Estimates, from a fitted model

# ML-estimated Debye temperature [kelvin]; ML-estimated formation energy [eV per atom]; ML-estimated shear modulus [GPa]; ML-estimated thermal conductivity [W/(m K)]
La-Al-Ag compound LaAl20Ag2, 418 -0.14 41 38
Mn2Ge0.03Sb0.97, 230 -0.10 23 4.4
Cs-Mg-Bi compound CsMgBi, 158 -0.57 12 2.0
HfIrGe0.94In0.06, 280 -0.88 80 4.0
holmium nickel selenide Ho7Ni2Se2, 220 -0.91 30 2.8
PH11AuC6Br2Cl3, 165 -0.18 4.1 1.4
NdAl4Si, 411 -0.40 46 23
Bi-Os compound Bi2Os (#58), 200 0.20 49 3.1
Ga(YbSn)6, 200 -0.73 29 9
tantalum telluride Ta3Te2 (#139), 193 -0.31 32 7.9
cesium aluminum selenide CsAlSe2, 137 -1.40 7.0 1.0
rhodium rhenium sulfide Rh4Re2S8, 304 -0.53 48 4.5
holmium antimonide Ho3Sb, 205 -0.73 34 3.8
Al-Pb compound Al2Pb, 211 0.10 20 30
CoSn3, 273 -0.11 45 14
Sm-Cu-Al compound SmCu9Al2 (#127), 328 -0.20 49 32
MgNi3, 396 -0.16 58 36
cesium gallium antimonide Cs3GaSb2, 114 -0.55 6.5 0.65
gadolinium iridium silicide GdIrSi (#189), 284 -1.06 67 5.5
Cu-Cd compound CuCd13, 178 0.02 18 68
gold palladium telluride Au0.1Pd0.9Te2, 207 -0.29 26 15
Hf3Pr(RhP)8, 377 -1.04 90 14
lutetium iridium boride LuIr3B2, 381 -0.65 130 15
PrMnAl (P-62m), 251 -0.31 30 2.2
Si4Sm2O, 408 -1.17 63 11
potassium iron antimonide KFe2Sb2, 190 -0.21 16 2.4
Li0.75Na0.25FeAs, 301 -0.46 33 4.7
NbWTiAsZr (#229), 332 -0.57 90 14
cerium calcium gallium germanide Ce0.2Ca0.8GaGe, 284 -0.58 34 6.9
iridium rhodium germanide Ir0.25Rh0.75Ge, 285 -0.53 69 7.9
strontium calcium fluoride Sr0.03Ca0.97F2, 502 -4.24 42 7.2
yttrium ruthenium antimonide YRu4Sb12, 271 -0.33 52 2.3